Learned estimates of DFT results for possibly hypothetical materials (not calculations):

According to ML-r2SCAN+rVV10, I41/amd BaCu2O2(001) on Pnma Nd2S3(101), fit 3 (remark: this method failed a lab check) has an interface separation energy of 1.39 J/m2.
According to ML-r2SCAN+rVV10, a fluorite-type NiSi2 (111)/monoclinic Ba2ZnO3 (010) stack (remark: this method failed a lab check) has an interface separation energy of 0.56 J/m2.
According to ML-r2SCAN+rVV10, Pa-3 MgTe2(110) on Imma Zn2SnO4(010) [spinel (110)] (remark: this method failed a lab check) has an interface separation energy of 1.54 J/m2.
According to ML-r2SCAN+rVV10, an orthorhombic YGe3 (001)/hexagonal MnAs (10-10) stack (remark: this method failed a lab check) has an interface separation energy of 1.43 J/m2.